Task: estimate the ML-r²SCAN+rVV10 result for melt-quenched amorphous 50Ta2O5·29Nb2O5·21Al2O3 (remark: a learned potential made the glass).
Answer: density 5.81 g/cm3

Task: estimate the ML-r²SCAN+rVV10 result for melt-quenched amorphous Ga25Ge18Sb22Te35 (remark: a learned potential made the glass).
Answer: density 5.58 g/cm3

Task: estimate the ML-r²SCAN+rVV10 result for melt-quenched amorphous 61.1ZnO·17.4In2O3·11.8Bi2O3·9.7Ga2O3 (remark: a learned potential made the glass).
Answer: density 6.57 g/cm3

Task: estimate the ML-r²SCAN+rVV10 result for melt-quenched amorphous 40.8In2O3·50.7SiO2·8.5ZnO (remark: a learned potential made the glass).
Answer: density 5.17 g/cm3

Q: What does ML-DFT-r2SCAN give for a-Fe57Ni7P36 (remark: a learned potential made the glass)?
A: The density is 6.62 g/cm3.

Q: What does ML-r²SCAN+rVV10 give for amorphous Hf49Al22Ge20Zn9 oxide (remark: a learned potential made the glass)?
A: The density is 7.01 g/cm3.

Q: What does ML-DFT-r2SCAN give for melt-quenched amorphous Si18B58P24 (remark: a learned potential made the glass)?
A: The density is 4.18 g/cm3.

Task: estimate the ML-r²SCAN+rVV10 result for melt-quenched amorphous 51.6Ta2O5·36.1SrO·12.3Al2O3 (remark: a learned potential made the glass).
Answer: density 6.64 g/cm3

Q: What does ML-r²SCAN+rVV10 give for melt-quenched amorphous 71SnO2·18.7Al2O3·10.3In2O3 (remark: a learned potential made the glass)?
A: The density is 5.90 g/cm3.

Q: What does ML-r²SCAN+rVV10 give for melt-quenched amorphous 55Ta2O5·28.4La2O3·16.5HfO2 (remark: a learned potential made the glass)?
A: The density is 7.55 g/cm3.

Q: What does ML-DFT-r2SCAN give for a-Ca55Cu45 (remark: a learned potential made the glass)?
A: The density is 3.13 g/cm3.

Q: What does ML-r²SCAN+rVV10 give for melt-quenched amorphous As15Te57S28 (remark: a learned potential made the glass)?
A: The density is 4.83 g/cm3.